ML estimates for real and hypothetical materials (not calculations).

At the ML-DFT-r2SCAN level, YIn7Sn2As2Rh (I4/mmm) shows a solar absorptance of an opaque sample of 38.1 %.